Surrogate-model predictions

compound  theory  remark  work of separation W_sep [J m-2]
LiGa (111)/platinum digermanide (110) stack  ML-r2SCAN+rVV10  -  1.47
Pm-3m LaZn(100) on I-42m Cu2CdGeTe4(001)  ML-r2SCAN+rVV10  this method failed a lab check: work of separation  2.13
NbBO4 (110)/CaGe2O5 (100) stack  ML-r2SCAN+rVV10  -  1.02
SrNbO3 (101)/tin (110) stack  ML-r2SCAN+rVV10  -  1.34
aluminum (111)/iron platinum (100) stack  ML-r2SCAN+rVV10  -  4.65
iridium (100)/Ti2InN (0001) stack  ML-r2SCAN+rVV10  -  7.14
Fm-3m Ni(100) on P-4m2 CdZnTe2(112) [zincblende (110)]  ML-r2SCAN+rVV10  this method failed a lab check: work of separation  1.79
magnesium diboride (10-10)/manganese(II) fluoride (101) stack  ML-r2SCAN+rVV10  this method failed a lab check: work of separation  1.57
titanium diantimonide (101)/tantalum (100) stack  ML-r2SCAN+rVV10  -  3.27
hexagonal gallium nitride (0001)A/cubic zirconia (111) stack  ML-r2SCAN+rVV10  -  2.51
Ge4As2Te7 (0001)/silica (100) [P4_32_12] stack  ML-r2SCAN+rVV10  -  1.22
yttrium monosilicide (010)/SmRh (111) stack  ML-r2SCAN+rVV10  -  2.79